# A fitted model's guesses for possibly hypothetical materials

Crystal & Space group & System & Method & Remark & Result \\
\hline
RhSbSe & P2$_1$3, no. 198 & Cl substitutional on Se (ClSe), at the allowed chemical potentials that minimize its formation energy & ML-r2SCAN with HSE06 band edges & further charges may be stable & formation energy with Fermi level in mid gap 0.7 eV \\
MgCd$_3$S$_4$ & P$\bar{4}$3m, no. 215 & native S interstitial (S$_{\mathrm{i}}$), at the allowed chemical potentials that minimize its formation energy & ML-r2SCAN+rVV10 with HSE06 band edges & further charges may be stable & formation energy with Fermi level in mid gap 1.5 eV \\
CdGaAsO & R3m, no. 160 & Ga vacancy (VGa), at the allowed chemical potentials that minimize its formation energy & ML-r2SCAN+rVV10 with HSE06 band edges & further charges may be stable & formation energy with Fermi level in mid gap 2.8 eV \\
(C$_4$H$_4$N$_2$)(C$_6$H$_2$O$_4$Cl$_2$) & P$\bar{1}$, no. 2 & S substitutional on Cl (SCl), at the allowed chemical potentials that minimize its formation energy & ML-r2SCAN with HSE06 band edges & further charges may be stable & formation energy with Fermi level in mid gap 1.2 eV \\
Na$_3$SbSe$_3$ & P2$_1$3, no. 198 & Cl substitutional on Se (ClSe) & an ML model of the study of a defect (r2SCAN+rVV10, against HSE06's band edges) & further charges may be stable & defect's formation energy in mid-gap, under the growth that favours it 1.1 eV \\
CsGaGeS$_3$ & P2$_1$/m, no. 11 & F substitutional on S (FS), at the allowed chemical potentials that minimize its formation energy & ML-r2SCAN with HSE06 band edges & further charges may be stable & formation energy with Fermi level in mid gap 0.9 eV \\
Na$_4$MgU$_3$N$_8$ & R$\bar{3}$m, no. 166 & Mg vacancy (VMg), at the allowed chemical potentials that minimize its formation energy & ML-r2SCAN+rVV10 with HSE06 band edges & further charges may be stable & formation energy with Fermi level in mid gap 3.1 eV \\
GeTeS & P$\bar{1}$, no. 2 & P substitutional on Te (PTe), at the allowed chemical potentials that minimize its formation energy & ML-r2SCAN+rVV10 with HSE06 band edges & further charges may be stable & formation energy with Fermi level in mid gap 0.9 eV \\